formula  symmetry  case  functional  remark  result
orthorhombic Ru₂Si₃  -  substitutional P impurity at the Si site, Δμ at the growth limit of lowest defect ΔHf  ML-r²SCAN with HSE06 band edges  further charges may be stable  formation energy for EF in the middle of the band gap 0.4 eV
monoclinic BaC₂O₆Sr  #10  substitutional Tb impurity at the Ba site, Δμ at the growth limit of lowest defect ΔHf  ML-r²SCAN with HSE06 band edges  further charges may be stable  formation energy for EF in the middle of the band gap 1.1 eV
monoclinic AgInMg₂Se₄  #8  substitutional Zn impurity at the In site, Δμ at the growth limit of lowest defect ΔHf  ML-r²SCAN+rVV10 with HSE06 band edges  further charges may be stable  formation energy for EF in the middle of the band gap 0.4 eV
tetragonal BaCaO₅Y₂  #140  Ca-site vacancy, Δμ at the growth limit of lowest defect ΔHf  ML-r²SCAN with HSE06 band edges  further charges may be stable  formation energy for EF in the middle of the band gap -0.1 eV
ZnGeO3  Pm-3m  Al on Zn's site, in the growth that favours it most  ML-r²SCAN with HSE06 band edges  further charges may be stable  formation energy for EF in the middle of the band gap -0.5 eV
orthorhombic Ca₅Ga₆O₁₄  #36  substitutional Ag impurity at the Ga site  an ML model of the study of a defect (r²SCAN, against HSE06's band edges)  further charges may be stable  defect formation energy E_f (EF at midgap, most favorable chemical potentials) 2.4 eV
tetragonal Cd₃Mg₂S₄Te  #119  substitutional Na impurity at the Mg site  an ML model of the study of a defect (r²SCAN+rVV10, against HSE06's band edges, with one trapped carrier's self-interaction removed)  further charges may be stable  defect formation energy E_f (EF at midgap, most favorable chemical potentials) 0.3 eV
rhombohedral CdInPS  #160  substitutional Cu impurity at the In site  an ML model of the study of a defect (r²SCAN+rVV10, against HSE06's band edges)  further charges may be stable  defect formation energy E_f (EF at midgap, most favorable chemical potentials) 1.9 eV